Estimates, from a fitted model

For each compound: ML-estimated refractive index; ML-estimated thermal conductivity κ [W/(m K)]; ML-estimated average volume per atom [Å³/atom]; ML-estimated melting point [K]; ML-estimated bulk modulus [GPa]
ZrS₀.₆Se₁.₄ 3.57 5.3 24.4 1545 37.0
Cu₂KH₃S₂O₁₀ 1.66 2.10 10.75 799 45.3
Gd₂KH₇ 2.12 3.21 12.84 1196 42.0
Cr₃Ba₂Cs₂O₁₂ 1.83 1.42 17.90 1213 32.2
scandium bromide (space group R3̄, no. 148) 1.99 1.67 30.3 1011 15.3
Zn₀.₉₈₆Te₀.₇₅₅Sb₀.₂₂₀₂P₀.₀₃₈₉ 3.06 3.18 27.6 1325 52
RuBaTeO₆ 2.19 3.63 15.03 1512 84
SrLaFe₀.₀₅Ga₀.₉₅O₄ 2.01 2.52 13.87 1879 128
ZnCsAsO₄ 1.64 1.91 18.03 1219 33.7
Ba₂As₆Pb₂O₁₅ 1.97 1.23 16.48 1089 42.0
Mg₂SiSe₄ 2.38 1.66 23.2 1329 51
Co₄CsSbO₇ 2.02 2.32 13.71 1680 100
CaSrGe₂O₆ 1.79 2.83 13.25 1660 99
Ni₂CuAs₂O₈ 1.92 4.35 11.27 1384 94
FeRb₁₇Te₂N₄Cl₁₅ 1.66 0.481 32.0 729 15.9